ML-r2SCAN gives a TbRu₂Al₄(103) slab in I4/mmm, tetragonal an adsorption energy of COOH by r2SCAN of -2.32 eV.

ML-r2SCAN gives a Tb₃BiO₇(110) slab in P-1, triclinic (from the bulk band edges) (remark: 4f levels left out) an ionization potential of 6.36 eV.

ML-r²SCAN+rVV10 with HSE06 band edges gives Ni on the Mg site (Ni_Mg) in ordered Mg₀.₅Zn₀.₅Se in I-42d, tetragonal (remark: further charges may be stable) a transition level above valence band (0/-1) of 2.30 eV.

ML-r²SCAN+rVV10 gives the NbSe₂/single-layer α-In₂Se₃ (octahedral In down) junction a unrelaxed work of separation of 0.24 J/m².

ML-r²SCAN+rVV10 gives a film of rhombohedral Bi(0001) on cubic Li₂Te(111) (remark: this method failed a lab check) a work of separation of 0.29 J/m².

ML-r²SCAN+rVV10 with HSE06 band edges gives a monoclinic InTaO₄(010)/tetragonal Sr₂TiO₄(001) heterostructure, lattice match 2 a valence offset (film less substrate) of -0.70 eV.

ML-r²SCAN+rVV10 gives amorphous Ta41Co32Zr27 oxide (remark: a learned potential made the glass) a density of 6.71 g/cm³.

ML-DD-RSH-CAM predicts that O on the N site (O_N) in Ce₂(CN₂)N₂ in Aea2, orthorhombic (remark: further charges may be stable) has a transition level above valence band (0/-1) of 2.19 eV.

ML-r²SCAN+rVV10 predicts that amorphous Ge–Sb–S (24 at.% Ge, 43 at.% Sb and 33 at.% S) (remark: a learned potential made the glass) has a density of 4.79 g/cm³.

ML-r2SCAN predicts that amorphous Co44Nb24Hf23Zr9 (remark: a learned potential made the glass) has a formation energy of -0.03 eV/atom.

ML-r²SCAN+rVV10 predicts that a neutral missing S atom (v_S) in GeCr₄S₄ in P-3m1, trigonal (S-rich) has a formation energy of 3.04 eV.

an ML model of a dielectric-dependent hybrid with spin–orbit coupling predicts that the KSb₀.₇₅Ta₀.₂₅O₃/LaAlO₃ heterojunction on KTa₀.₇₅Sb₀.₂₅O₃(001) (remark: this method failed a lab check) has a hole barrier from the first layer into the second of -0.59 eV.